Estimates, from a fitted model

For each compound: ML-estimated refractive index; ML-estimated melting point [K]; ML-estimated atomic volume Ω [Å³]
Al2 Ge2 O14 Y4 Zn1 1.88 1933 11.6
B1 Cu1 F5 1.37 646 12.1
Cd2 O12 Rb2 Se3 1.65 976 16.1
Ca6 Ir4 O17 Sc2 2.11 1839 11.8
SrEuFeMnS5 2.83 1420 22
Cd1 Cu2 I4 2.27 735 33
K2 Mg2 O12 Se3 1.60 1025 14.3
Nd3 O8 Re1 2.22 2063 13.5
BaGeSe3 2.50 1164 30
cubic Cs₀.₉₅Rb₀.₀₅F (Fm-3m) 1.48 949 27
Br5 Dy1 Tl2 2.09 803 33
Ag1 Cl12 Cs4 Eu1 Ir1 1.84 787 30
SrCuSiH2O5 1.71 1245 10.9
C2 Cl1 Cu1 Na3 O6 1.59 930 13.1
monoclinic Al1 F1 O3 S1 (P2₁/c) 1.59 727 12.7
B3 C4 Na1 O12 1.54 697 11.3
Mn2 O10 Pt1 Sr4 2.33 1833 12.6
Br6 H8 N2 Te1 1.99 419 18.0
Br2 F6 Ni1 1.61 465 16.3
Dy3 Sn1 Te9 Tl5 3.59 1190 33
In1 Nd1 S3 2.87 1441 22
Rb2Sr2S3O12 1.56 1134 15.3
F6 Rb2 Te1 1.46 793 18.1
rhombohedral Sr₃TcNiS₀.₁O₅.₉ (R-3c) 2.14 1886 13.6
F5 Hg1 Rb3 1.45 875 21
Al1 Eu1 F3 H2 O2 1.56 1042 10.8
Nb12Mo0.5W0.5O33 2.29 1703 13.9
K2 Ni2 O12 Se3 1.68 1104 14.2
Cu1 Mn1 Na3 O7 P1 1.81 1210 11.8